# Properties predicted by machine learning for real and hypothetical materials

| crystal | space group | system | theory | ionization potential [eV] |
|---|---|---|---|---|
| AlSbCa<sub>2</sub>O<sub>6</sub> | R-3 | (10-14) facet | ML-r²SCAN+rVV10 | 6.37 |
| francium cesium oxide FrCsO<sub>2</sub> | P6<sub>3</sub>/mmc | (10-11) facet | ML-r2SCAN meta-GGA | 1.66 |
| Ba3CdO4 | Pmmn | (100) surface | ML-r²SCAN+rVV10 | 3.43 |
| Y<sub>2</sub>Sb<sub>2</sub>Te<sub>5</sub> | P2<sub>1</sub>2<sub>1</sub>2<sub>1</sub> | (0 1 3) facet | ML-r2SCAN meta-GGA | 4.94 |
| InSrLiGeSe<sub>4</sub> | P-1 | (0 1 0) facet | ML-r²SCAN+rVV10 | 5.02 |
| CsK<sub>2</sub>LiGe<sub>2</sub>Ta<sub>2</sub> | Pnma | (0 0 1) facet | ML-r2SCAN meta-GGA | 1.79 |
| hafnium pyroarsenate | P-1 | (1 0 1) facet | ML-r2SCAN meta-GGA | 8.11 |
| infinite-layer NiSrO<sub>2</sub> | - | (1 1 0) facet | ML-r2SCAN meta-GGA | 3.54 |